Estimated by a model fitted to DFT

compound & space group & case & theory & remark & result \\
\hline
θ-Al2O3 & C2/m & substitutional Li on the Al site in the first coordination shell of Sn at a site normally held by Al & estimated HSE06 & shallow levels aren't counted & ε(-1/-3) above the valence band maximum 6.04 eV \\
4H-SiC & P6$_3$mc & sodium interstitial neighboring a vanadium interstitial & surrogate HSE06 & shallow levels aren't counted & charge-state transition level (+2/+1) referenced to the VBM 1.77 eV \\
monoclinic ZrO2 & - & Mn in place of one Zr atom paired with substitutional N on the O sublattice & surrogate HSE06 & shallow levels aren't counted & ε(0/-1) − E_V 2.28 eV \\
c-In2O3 & - & Ca on In's site next to Y on In's site & ML-estimated HSE06 & shallow levels aren't counted & location of ε(0/-1) above the valence band edge 0.7 eV \\